Surrogate-model predictions for materials that may not exist (not first-principles results)

formula, symmetry, functional, result
ZrNbCuSbO8, P-31c, ML-r2SCAN, electronic permittivity 5.41
AgCd2BiTe4, I-42m, ML-HSE06, electronic permittivity 9.1
BaDy2O4, P2_1, ML-HSE06, electronic permittivity 3.75
As3CoO7, P2_1/m, ML-HSE06, electronic permittivity 3.62
RbK3Au2Bi2, C2/m, ML-r2SCAN and r2SCAN+rVV10, electronic permittivity 7.88
KHo2CuSe4, Cmcm, ML-r2SCAN+rVV10 and PBEsol+U, electronic permittivity 7.40
Ca3Ga2Si3O12 garnet, -, ML-r2SCAN, electronic permittivity by r2SCAN 3.21
CdSb2O3Cl2, Pnma, ML-HSE06, electronic permittivity 4.07
Pd2PoO4, I41/a, ML-r2SCAN, electronic permittivity by r2SCAN 11.0
CaCr2(PO4)2, P-1, ML-HSE06, electronic permittivity 2.93
HfSnTe3, R-3, ML-PBEsol, electronic permittivity 20.0
KSmHP3O10, P1, ML-r2SCAN, electronic permittivity by r2SCAN 2.58
AcCuSnTe4S8, P-1, ML-HSE06, electronic permittivity 8.8
SnAs2S6, R3, ML-r2SCAN and r2SCAN+rVV10, electronic permittivity 6.85
Mg5Zn10Cd2Hg3Te12Se8, I-4, ML-r2SCAN, electronic permittivity by r2SCAN 7.12
BaAg2ZnF6, Cm, ML-HSE06, electronic permittivity 2.57